A fitted model's guesses for real and hypothetical materials (not first-principles results):

| Compound | Space group | System | Theory | Remark | Result |
|---|---|---|---|---|---|
| amorphous Si90Sc10 oxide | - | - | ML-hybrid DFT (HSE06) | a learned potential made the glass | estimated bandgap energy with band tails included 6.09 eV |
| KZr3Po2 | P4/mmm | - | ML-rev-vdW-DF2 | - | heat of formation -0.44 eV atom⁻¹ |
| cubic magnesium phosphide | - | Ga_Mg | an ML model of the study of a defect (r2SCAN, against HSE06's band edges, with one trapped carrier's self-interaction removed) | further charges may be stable | defect formation energy for a midgap Fermi level, minimized over the allowed atomic chemical potentials 0.27 eV |
| Ba4ZnO5 | I4/m, #87 | - | ML-hybrid DFT (HSE06) | - | estimated bandgap 3.28 eV |
| CeBiPuO2 | I4mm, #107 | - | ML-DFT (r2SCAN) | - | heat of formation -2.76 eV atom⁻¹ |
| wurtz-kesterite Li2ZnSnSe4 | - | - | ML-DFT (r2SCAN) | - | conduction-band effective mass 0.40 m₀ |
| SrLa3Rh2Ir2O12 | P1 | neutral O vacancy, O-rich | ML-DFT (r2SCAN) | - | ΔEf 3.54 eV |
| Ba5Fe6Mo2As10 | P2_1/m, #11 | - | ML-DFT (r2SCAN) | - | heat of formation -0.71 eV atom⁻¹ |
| ordered Na0.4Li0.6FeO2 | R-3m, #166 | - | ML-r2SCAN+U+rVV10 | - | heat of formation -1.87 eV atom⁻¹ |
| InCrSbO6 | P4_2nm, #102 | - | ML-DFT (r2SCAN) | - | ε∞ 6.23 |
| PbTiO3/KNbO3 on KTaO3(001) | - | - | an ML model of a dielectric-dependent hybrid+SOC | this method failed a lab check | CBM of the second layer relative to the first layer -0.46 eV |
| BaZr4(AsO4)6(10-14) surface | R-3, #148 | from the bulk band edges | ML-hybrid DFT (HSE06) | - | ionisation energy 8.47 eV |
| CdSbO4 | P2/c, #13 | - | ML-DFT (r2SCAN) | - | bulk elastic modulus 136 GPa |
| C10H6Cl3NO2S | P-1, #2 | hydrogen vacancy hopping, ion charge: 1, path: the easiest | ML-HSE06 on a learned potential's paths | - | diffusion energy barrier 0.77 eV |
| Na4Zr5O12 | P-3m1, #164 | - | ML-DFT (r2SCAN) | - | bulk elastic modulus 111 GPa |
| Ca2LuAl3O8 | P2, #3 | - | ML-r2SCAN+U and HSE06 | - | total (electronic + ionic) dielectric constant 11.6 |
| Ta(110) contact to WSSe monolayer (S side down) | - | - | ML-r2SCAN+rVV10 with HSE06 band edges | this method failed a lab check | Schottky barrier Φn 0.69 eV |
| two-layer CrCu2Se4 slab | - | - | ML-r2SCAN+rVV10 | this method failed a lab check | work of adhesion (Wad) 0.354 J m-2 |
| CaMn2Si2 | I4/mmm, #139 | - | ML-DFT (r2SCAN) | - | heat of formation -0.48 eV atom⁻¹ |
| Mg7Be16N15 | P-1, #2 | - | ML-hybrid DFT (HSE06) | - | ε∞ 4.59 |
| KF(100) [Fm-3m] grown on AlInAs2(100) [P-4m2] [zincblende (110)] | - | - | ML-r2SCAN+rVV10 with HSE06 band edges | - | VBM of the film relative to the substrate -4.60 eV |
| ZrSi2(010) [Cmcm] contact to GaAs(110) [F-43m] | - | - | ML-r2SCAN+rVV10 with HSE06 band edges | this method failed a lab check | Schottky barrier Φn 0.88 eV |
| Zr4Ge2S3O9 | C2/m, #12 | - | ML-r2SCAN+rVV10 | - | conduction-band effective mass 0.86 m₀ |
| amorphous Ti0.6Sc0.4O1.8 on GaN | - | - | ML-r2SCAN with hybrid band edges | a learned potential made the glass; this method failed a lab check | electron injection barrier 0.90 eV |
| AlPd gate on ZrO2 | - | - | ML-DFT (r2SCAN) | a learned potential made the glass; this method failed a lab check | WF_eff 3.93 eV |
| VNi2 on AlP(001) | - | - | ML-DFT (r2SCAN) | - | interfacial energy 0.78 J m-2 |
| BaHf2In3H6F25 | P-1, #2 | - | ML-DFT (r2SCAN) | - | total (electronic + ionic) dielectric constant 6.9 |
| two-layer AgTe slab | - | - | ML-r2SCAN+rVV10 | this method failed a lab check | work of adhesion (Wad) 0.366 J m-2 |
| crystalline Ni3AlN4 gate on HfO2, with 2 interfacial O atoms per nm² | - | - | ML-DFT (r2SCAN) | a learned potential made the glass; this method failed a lab check | WF_eff 4.48 eV |
| Pb3Lu gate on ZrO2 | - | - | ML-DFT (r2SCAN) | a learned potential made the glass | work of separation with slabs frozen at the interface geometry 1.58 J m-2 |
| SrAlZnGa8Rh2 | I4/mmm, #139 | - | ML-DFT (r2SCAN) | - | modulus of rigidity (G) 40.3 GPa |
| Au(110) contact to PbI2 monolayer | - | - | ML-r2SCAN+rVV10 with HSE06 band edges | this method failed a lab check | Schottky barrier Φn 0.14 eV |